# Neural-network predictions for possibly hypothetical materials (not first-principles results)

Calculations on Ag8BiGa7O16 (P1) with ML-DD-RSH-CAM with spin-orbit coupling yield an estimated band gap of 2.85 eV.